ML-r²SCAN gives Ti10CrSb4As in I422 an estimated VBM–CBM gap of 0.00 eV.
ML-r2SCAN+rVV10 gives MgTiO$_{3}$(0001) (ilmenite type) covered by CuZn(110) (remark: this method failed a lab check) a reversible work per unit area to separate the interface into two free surfaces of 0.80 J/m².
ML-RPBE predicts that a (021)-oriented surface of Ir-Ga compound IrGa$_{3}$ in Cmcm has a sulfur adsorption energy calculated with the RPBE functional of -0.87 eV.
ML-HSE gives SbP$_{3}$N$_{6}$ in P-43m an estimated VBM–CBM gap of 4.14 eV.
ML-HSE gives Ag on the Al site in silver aluminum oxide (AgAlO$_{2}$) in I-42d (remark: further charges may be stable) an ε(0/−) − E$_{v}$ of 1.13 eV.
ML-HSE gives strontium molybdenum oxide (SrMo$_{2}$O$_{6}$) in P2$_{1}$/m an ε$_{∞}$ of 5.40.
ML-r²SCAN predicts that V$_{2}$As$_{24}$O$_{41}$ in P222 (remark: without LO-TO splitting) has a highest optical phonon frequency at Γ of 887 cm⁻¹.
ML-r2SCAN+U predicts that GeV$_{2}$MoO$_{10}$ in Pnma has a modulus of elasticity in shear of 38.0 GPa.